Estimates, from a fitted model

# ML-estimated energy of formation [eV/atom]; ML-estimated bulk modulus [GPa]; ML-estimated maximum zone-centre phonon frequency [THz]; ML-estimated volume per atom [Å³]
HLi4Sb -0.56 28.4 22.4 15.1
Cl6STl2 -0.68 20.2 12.1 27
Bi2O9Si3 -2.5 56 32.9 13.8
mercury monohydride (HgH) 0.18 20.7 31.1 16.1
Al2InPr -0.50 66 8.68 23
Cu0.02Na0.98I -1.5 16.2 3.60 34
O2Te3 -0.64 32.3 14.2 22
Er0.58Lu0.42H1.92 (No. 225) -0.75 87 36.4 11.1
CaDy -0.02 26.7 4.04 37
K4HgCl6 -1.8 16.4 7.38 29
AlFeIr2 -0.54 265 8.76 13.5
H2Sc2Se5Sr (No. 13) -1.4 35.8 37.6 22
Ni3Ir 0.01 230 7.80 11.8
CaF6Sn -3.3 11.2 18.7 17.8
Hf0.6Ti5.4O5.4 -2.8 201 17.7 10.9
Cu8.229Pd1.495Ir0.13Sn3.146 -0.17 122 6.81 14.3